None of the values below was calculated or measured; each is a machine-learned estimate of what the named method would yield. Some random noise has been added.

The ML-predicted r²SCAN number for the interface segregation energy (lowest-energy interface site minus semiconductor bulk site) of an interstitial manganese atom at the buried interface of Pd3Sn (relaxed from COD 9004160)-covered SiGe(110) (remark: an idealized interface) is about -2.0 eV.
The ML-predicted r²SCAN prediction for the segregation energy per atom (most stable interface position minus a position inside the semiconductor) of one vanadium atom in an interstitial position at the boundary between Si(001) and a film of BaGe6 (remark: an idealized interface) is about -1.4 eV.
System: phosphorus occupying one Ge site at the Sr/Ge(111) interface (remark: an idealized interface); functional: ML-predicted r²SCAN; segregation energy (negative when the best interface site is more stable than a site inside the semiconductor): -0.8 eV.
We report the ML-predicted r²SCAN best-site segregation energy for one manganese atom in an interstitial position placed at the Ir2Si-on-Si(111) interface (remark: an idealized interface) as -1.8 eV.
The ML-predicted r²SCAN functional places the solute segregation energy (energy with the dopant at its preferred interface site less that with it in the semiconductor) for an interface between Y5Ge3 and Si(111) containing beryllium on a host lattice site (remark: an idealized interface) at about -1.55 eV.
Next is the zirconium interstitial in the interfacial region of W (bcc)/Si(001) (remark: an idealized interface), where ML-predicted r²SCAN puts the segregation energy at about -2.38 eV.
The ML-predicted r²SCAN data give the segregation energy (negative when the best interface site is more stable than a site inside the semiconductor) for an interstitial zinc atom at the plane of contact between a-In0.9P0.1O1.6 and Si(001) (remark: an idealized interface; a learned potential made the glass) as about -1.5 eV.
The ML-predicted r²SCAN data give the segregation energy per dopant atom for the carbon-on-Si substitution at the interface between EuSi2 and Si(001) (remark: an idealized interface) as -1.45 eV.
Modelling a single hydrogen interstitial at the interface of PtGe2 on Ge(111) (remark: an idealized interface) with ML-predicted r²SCAN, one finds that the segregation energy per atom (most stable interface position minus a position inside the semiconductor) is about -1.2 eV.
[ML-predicted r²SCAN] The bulk-to-interface transfer energy (dopant energy at the best interface site minus that in the semiconductor) for titanium at an interstitial site at the junction of Hf5Ge3 and Si(001) (remark: an idealized interface) is -2.48 eV.
